Calculated results with some random noise added

Task: estimate the approximate HSE06 result for O substituting for As paired with the As vacancy in cubic AlAs (remark: the host may rearrange around O_As–v_As(+2); the host may rearrange around O_As–v_As(+1); O_As–v_As can rearrange into a lower defect).
Answer: location of ε(+2/+1) above the valence band edge 1 eV